Surrogate-model predictions

{"compound": "Fm-3m YB12(110) on I4/mcm Mo2B(101)", "method": "ML-estimated r2SCAN+rVV10", "work of interfacial separation [J/m²]": 5}
{"compound": "BiPO4(10-10)/hexagonal MoTe2(0001) junction", "method": "ML-estimated r2SCAN+rVV10", "work of interfacial separation [J/m²]": 0.2}